Estimated by a model fitted to DFT

Crystal	Method	Remark	Work of separation [J m-2]
Pm3̄m BaSnO₃(100) on Pnma PbBi₂S₄(001)	surrogate r2SCAN+rVV10	-	0.97
P63mc AlN(11-20) on I4/mmm Li2CN2(101)	surrogate r2SCAN+rVV10	-	1.14
P4/mmm PdHg(101) on Fm-3m DyH2(111)	surrogate r2SCAN+rVV10	-	2
P4₂/mnm TaO₂(101) on Pnma CaH₂(011)	surrogate r2SCAN+rVV10	this method failed a lab check: work of separation	1.62
P4/mmm CuAu(001) on F-43m AlAs(110)	surrogate r2SCAN+rVV10	this method failed a lab check: work of separation	1.89
C2/m Nb₆C₅(110) on R3̄m Ba₃P₂O₈(011̄5)	surrogate r2SCAN+rVV10	this method failed a lab check: work of separation	1.55
P4/mcc NbTe4(100) on P63/mmc Be(0001)	surrogate r2SCAN+rVV10	-	0.5
P2₁2₁2₁ Ag₂GeO₃(001) on I4/mmm Na₂HgO₂(110)	surrogate r2SCAN+rVV10	-	0.91
I222 Ag₂BaSnS₄(001) on P4/mmm K₂PdCl₄(001)	surrogate r2SCAN+rVV10	-	0.32
P6₃/mmc Cd(0001) on P3̄1m CaSb₂O₆(101̄2)	surrogate r2SCAN+rVV10	this method failed a lab check: work of separation	0.98
P6̄m2 LiPd(101̄0) on Im3̄m Mo(100)	surrogate r2SCAN+rVV10	-	3.54
Ta(110) on Ca-ended CaSnO3(010) (orthorhombic perovskite structure)	surrogate r2SCAN+rVV10	this method failed a lab check: a work of adhesion's change between two substrates	1.89
P6/mmm ZrB₂(101̄1) on Im3̄m Ra(110)	surrogate r2SCAN+rVV10	-	1.58
FeB-structured TiB(101)–Sb(0001) interface	surrogate r2SCAN+rVV10	this method has passed no lab check, and failed one on pairs that react	1.46
P4/mbm Hf₃Si₂(100) on Pnnm Pd₂B(101)	surrogate r2SCAN+rVV10	-	3.76
shcherbinaite-structured V₂O₅(001)–Cd(0001) interface	surrogate r2SCAN+rVV10	this method failed a lab check: a work of adhesion's change between two substrates	0.63
P6₃/mmc Nb₄AlC₃(0001) on P4̄3m Cu₃TaSe₄(110)	surrogate r2SCAN+rVV10	this method failed a lab check: work of separation	1.78
I4₁/amd Sn(110) on P4/nmm LaOCl(001)	surrogate r2SCAN+rVV10	this method failed a lab check: work of separation	0.35
C2/m CuAl(001) on Fm3̄m Al(110)	surrogate r2SCAN+rVV10	-	2.54
P6₃/mcm Sc₅Si₃(101̄0) on P31c Si₃N₄(101̄0)	surrogate r2SCAN+rVV10	this method failed a lab check: work of separation	3.51
Fm3̄m ScSe(100) on R3̄m MgB₉N(0001)	surrogate r2SCAN+rVV10	this method failed a lab check: work of separation	1.36
Pm3̄m LaPb₃(110) on Pa3̄ PdAs₂(110)	surrogate r2SCAN+rVV10	-	1.77
Fm3̄m LiF(100) on Fm3̄m GeTe(100)	surrogate r2SCAN+rVV10	-	0.21
P3̄m1 Ta₂C(011̄1) on Pm3̄m ScAl₃(111)	surrogate r2SCAN+rVV10	-	3.02